However they are worded, all statements below give machine-learned estimates of the named method's results, not calculations or measurements. Some random noise has been added.

According to ML-predicted HSE06, the binding energy (isolated defects minus complex) for neutral defects for Br on Ge's site next to interstitial H in zinc-blende SiGe (F-43m, an ordered alloy) equals about 2.1 eV.
As for Y(0001) on polar orthorhombic hafnia-structured HfO2(210) with 0.80 ML of chromium between them (remark: not checked against measurements), the relaxed work of separation (impurity left on the energetically preferred surface) with ML-predicted r2SCAN comes out at about 2.01 J/m2.
The predicted pairing energy (energy cost of separating the pair) for neutral pair from neutral constituents for the complex formed by a substitutional S impurity at the O site and interstitial F in beta-gallium oxide, using ML-predicted HSE06, is about 0.3 eV.
The predicted neutral-pair binding energy for one carbon atom in place of a host Se atom paired with carbon occupying one Se site at nearest-neighbour distance in monolayer MoSe2, using ML-predicted HSE06, is 0.42 eV.
Note that the ML-predicted HSE06 binding energy (neutral pair from neutral constituents, > 0 is attractive) for a complex of P incorporated on the Ce sublattice and Te incorporated on the O sublattice (PCe–TeO) in ceria (ceric oxide) is about 3.88 eV.
Result for WO2(111) covered first with a sheet density of 4.6e14 hydrogen atoms per cm² and then with Ag(001) (remark: this method has passed no lab check, and failed one on pairs that react), ML-predicted r²SCAN+rVV10 level, separation energy per unit area (after relaxation, impurity kept on the side that minimizes the energy): about 1.2 J/m2.
ML-predicted r2SCAN | the Zr_i defect at the interface between ZrGa2 (relaxed from COD 1522709) and Ge(001) (remark: an idealized interface) | segregation energy (negative when the best interface site is more stable than a site inside the semiconductor) | -4.51 eV
ML-predicted HSE06 predicts the pairing energy (positive means attraction) for neutral defects for the complex formed by a N interstitial and a Pt interstitial (N_i–Pt_i) in Ge to be about 2.1 eV.
System: the (Pd$_\text{i}$ + Au$_\text{Si}$) complex in diamond cubic Si (Fd$\bar{3}$m, no. 227); functional: ML-predicted HSE06; binding energy (positive if they attract) (between neutral defects): about 1.5 eV.
Note on Zr_i–Zn_i in tetragonal SnO: Eb for neutral defects (energy cost of separating the pair) with ML-predicted HSE06 is 0.2 eV.
As for the Cr–vacancy pair in α-Ge, the binding energy (positive if they attract) (between neutral defects) with ML-predicted HSE06 comes out at 1.4 eV.
Note that the ML-predicted HSE06 binding energy (neutral defects, energy released on pairing) for a sulfur–cobalt defect pair (Sᵢ–Coᵢ) in zinc blende GaSb is 1.55 eV.
ML-predicted r2SCAN | an interstitial platinum atom in the interfacial region of RhO2 (relaxed from COD 1538934)/SiGe(001) (remark: an idealized interface) | bulk-to-interface transfer energy (dopant energy at the best interface site minus that in the semiconductor) | about -2.2 eV
Evaluating the complex binding energy for neutral pair from neutral constituents (positive if bound) for a Ga-for-Si substitution complexed with a Mg-for-Si substitution (Ga_Si–Mg_Si) in zincblende Si₀.₅Ge₀.₅ (ordered alloy) with ML-predicted HSE06 gives 0.20 eV.
